# A fitted model's guesses for known or invented materials

UCuSr₂S₅ (Cmc2₁) / ML-r2SCAN meta-GGA / static dielectric constant ε0: 16.9
HgBaAsF (P4/nmm) / ML-r2SCAN and PBEsol+U / static dielectric constant ε0: 25.0
Ti₂Zr₄BaB₂S₁₆ (Pna2₁) / ML-r2SCAN and r2SCAN+rVV10 / static dielectric constant ε0: 20.8
AlTlSe₃ (C222) / ML-r2SCAN meta-GGA / static dielectric constant ε0: 21.3
LiSb2(PO4)3 (P21/c) / ML-r2SCAN meta-GGA / static dielectric constant ε0: 11.9
BaSr2AlO4Br (I4/mcm) / ML-r2SCAN meta-GGA / static dielectric constant ε0: 13.7
RuCaO₅ (P6₃/mmc) / ML-PBEsol+U / static dielectric constant ε0: 11.0
Cd(NH2)I (Pmma) / ML-r2SCAN meta-GGA / static dielectric constant ε0: 8.1
CuV₃TeO₁₀ (I4̄2d) / ML-PBEsol+U / static dielectric constant ε0: 18.3
CaLu2O4 (Pnma) / ML-r2SCAN meta-GGA / static dielectric constant ε0: 23.7
LiSr4BiTe3 (Pnma) / ML-r2SCANh / static dielectric constant ε0: 12.5
Bi₄Ca₅Sr₅O₄ (P4/mmm) / ML-r2SCAN and r2SCAN+rVV10 / static dielectric constant ε0: 19.2
Zn2HfZrO6 (R3) / ML-HSE06 hybrid DFT / static dielectric constant ε0: 29.1
VFeO₄ (Imma) / ML-r2SCAN+U, with HSE06's ε∞ / static dielectric constant ε0: 25.7
CoAs2O6 (C2/c) / ML-r2SCAN+U and HSE06 / static dielectric constant ε0: 7.2
WI₂O₇ (Pmn2₁) / ML-r2SCAN+D4 / static dielectric constant ε0: 16.8